Properties predicted by machine learning for real and hypothetical materials

With ML-r²SCAN+rVV10, we obtain for cubic KMnF3(100) grown on Ca3Si2O7(100) [Cmcm], lattice match 2 (remark: this method failed a lab check) a work of separation of 1.43 J/m². Calculations on R-3m Pt3Te4(0001) on Fm-3m TaN(100) with ML-r²SCAN+rVV10 (remark: this method failed a lab check) yield a work of separation of 1.20 J/m². With ML-r²SCAN+rVV10, we obtain for Pm-3m YPd3(100) on P4mm PbTiO3(100) (remark: this method failed a lab check) a work of separation of 2.27 J/m². Calculations on P-3m1 Sc2C(0001) on P63/mmc MoSe2(0001), fit 2 with ML-r²SCAN+rVV10 (remark: this method failed a lab check) yield a work of separation of 1.66 J/m². With ML-r²SCAN+rVV10, we obtain for cubic Si(100) grown on rhombohedral RbIO3(11-20) (remark: this method failed a lab check) a work of separation of 1.86 J/m². Calculations on I4/mmm TaNi2(001) on P4mm BaTiO3(100) with ML-r²SCAN+rVV10 (remark: this method failed a lab check) yield a work of separation of 2.47 J/m². Calculations on hcp Lu(0001) grown on cubic CoAl(110), lattice match 2 with ML-r²SCAN+rVV10 (remark: this method failed a lab check) yield a work of separation of 3.61 J/m². With ML-r²SCAN+rVV10, we obtain for δ-Ni2Si(001) grown on rhombohedral NaTlO2(10-14) (remark: this method failed a lab check) a work of separation of 2.43 J/m².